According to ML-r2SCAN, Nd5LiTe4 (I4/m) has a bulk modulus K of 55 GPa.
At the ML-r2SCAN level, CaCo3P2 (C2/m) shows a bulk modulus K of 145 GPa.